Surrogate-model predictions

When Ba3MgNb2O9 (11-20) with a Ta3Al2C (110) overlayer is calculated with ML-r2SCAN+rVV10 (remark: this method failed a lab check: work of separation), the work of separation is 2.24 J/m².
When NaNO3 (10-11) with a Fe (110) overlayer is calculated with ML-r2SCAN+rVV10 (remark: this method failed a lab check: work of separation), the work of separation is 0.5 J/m².
We ran ML-r2SCAN+rVV10 on I41md NbP(001) on P-421m BaS3(100) (remark: this method failed a lab check: work of separation) and found that its work of separation is 3.14 J/m².
We ran ML-r2SCAN+rVV10 on tetragonal ZrO2 (101) with a SrCuAs (10-12) overlayer and found that its work of separation is 0.99 J/m².